README: all listed values are machine-learned estimates of what the stated method would give and should not be cited as calculations or measurements. Some random noise has been added.

As for the Hf_i defect at the boundary between Si(110) and a film of CaSi (CrB type) (remark: an idealized interface), the segregation energy (minimum dopant energy over interface sites minus its energy within the semiconductor) with ML-predicted r2SCAN comes out at -0.6 eV.
Method: ML-predicted r2SCAN; property: interface segregation energy (lowest-energy interface site minus semiconductor bulk site); structure: a single B atom replacing Si at the buried interface of La3In-covered Si(001) (remark: an idealized interface); value: -1.17 eV.
For a system consisting of LaNi3 (relaxed from COD 1539220) on Si(111) with the N_i defect at the interface (remark: an idealized interface), the ML-predicted r2SCAN segregation energy (energy change on moving the dopant from inside the semiconductor to its most stable interface site) is -1.5 eV.
Modelling an extra Cu atom between lattice sites at the junction of Ti3Rh5 and Si(111) (remark: an idealized interface) with ML-predicted r2SCAN, one finds that the segregation energy (minimum dopant energy over interface sites minus its energy within the semiconductor) is -0.8 eV.
Density functional theory with ML-predicted r2SCAN+rVV10 puts the work of separation (relaxed separated slabs minus the joined interface, per unit area, with the impurity on its preferred side) for TiN(001) on AlF3(01-12) (rhombohedral trifluoride structure) with P at 1/3 monolayer coverage trapped beneath the film (remark: this method failed a lab check: a work of adhesion's change between two substrates) at about 0.3 J/m2.
System: one Li atom in an interstitial position held at a vacancy decorated with three C on adjacent substitutional sites in germanium (remark: all defects neutral); functional: ML-predicted HSE06; incremental interstitial binding energy: 2.96 eV.
The ML-predicted HSE06 functional places the pair binding energy (neutral charge states, negative if unbound) for one Ti atom in place of a host Ge atom and a single La atom replacing Ge side by side in germanium at 2.3 eV.
The ML-predicted r2SCAN data give the interface segregation energy for Zn at a site normally held by Si placed at the Ga (α-gallium)-on-Si(001) interface (remark: an idealized interface) as -1.5 eV.
As for the V_S defect in monolayer MoS2 after capturing a single S adatom, the pair binding energy (neutral charge states, negative if unbound) with ML-predicted HSE06 comes out at 4.8 eV.
